Machine-learning estimates, not calculations

With ML-HSE06, we obtain for Sb migration by the interstitial mechanism in LiTaO3 (R3c) (rhombohedral, charge +1) a kinetic barrier to long-range diffusion of 1.06 eV. Calculations on C on the O sublattice adjacent to N at an interstitial site in rutile TiO2 (P42/mnm) with ML-HSE06 (remark: shallow levels aren't counted) yield a +1/-1 thermodynamic level (from VBM) of 2.81 eV.